# Values estimated by a neural network for possibly hypothetical materials

With ML-r²SCAN+rVV10 with HSE06 band edges, we obtain for a RbErO2 (0001)/CuAlTe2 (001) heterostructure (remark: 4f levels left out) a band offset VBM(RbErO2) − VBM(CuAlTe2) of 0.45 eV.
Calculations on KLiZrCl6 (P-31c, No. 163) with ML-r²SCAN+rVV10 yield an estimated Eg of 4.19 eV.
Calculations on a tungsten self-interstitial in BeZn2W6O14 (R3, No. 146) (optimal growth conditions for forming the defect) with ML-r²SCAN with HSE06 band edges (remark: further charges may be stable) yield a defect formation energy E^f for a mid-gap Fermi level of 3.99 eV.
With ML-r²SCAN+rVV10, we obtain for the Au (111)–orthorhombic perovskite-structured LaInO3 (100) interface (remark: this method failed a lab check) a work of separation (WoS) of 0.97 J/m2.
With ML-DFT-r2SCAN, we obtain for Al–Nb glass (80 at.% Al and 20 at.% Nb) (remark: a learned potential made the glass; the modulus is about 15% above a fully relaxed glass's) an E-modulus of 125 GPa.
Calculations on Ti2Ga on InAlAs2 (001) with ML-r²SCAN with HSE06 band edges (remark: this method failed a lab check) yield an Ec − EF at the interface of 0.49 eV.
With ML-DFT-r2SCAN, we obtain for Mg3In4Sn2 (Cmcm, No. 63) a bulk elastic modulus of 45.6 GPa.
Calculations on Al2SiO5 (P-1) with ML-PBE0 yield a low-frequency dielectric constant of 7.9.
Calculations on Mn6Sb5S(010) (C2/m, No. 12) with ML-r²SCAN+rVV10 yield a γ_surf of 0.86 J/m2.
With ML-r²SCAN+rVV10 and HSE06, we obtain for ZrSnO3 (R-3c, No. 167) an ε_inf of 5.53.
With ML-BEEF-vdW, on RPBE's structures, we obtain for Ti2Te3(01-12) (R-3c, No. 167) an OOH adsorption energy (BEEF-vdW) of 2.56 eV.
With ML-r²SCAN+rVV10, we obtain for P-3m1 CaI2(0001) on P-3m1 Tm2O2S(0001) (remark: this method failed a lab check) a work of interfacial separation of 0.25 J/m2.
With ML-DFT-r2SCAN, we obtain for a neutral copper monovacancy in Y2Cu(SO4)2(PoO3)2 (P-1, No. 2) (in the copper-rich limit) an E_form of 3.37 eV.
Calculations on SrAg2MnTi2O8 (C2/c, No. 15) with ML-r²SCAN+U yield a hole effective mass mh* of 2.76 mₑ.
Calculations on Co9Ge4B2 (I-42m, No. 121) with ML-r²SCAN, quasi-harmonic to first order yield an average linear CTE at room temperature (r2SCAN) of 11.9 10⁻⁶/K.
Calculations on Pb2MgO5 (Cmcm) with ML-DFT-r2SCAN yield a ΔEf of -1.43 eV/atom.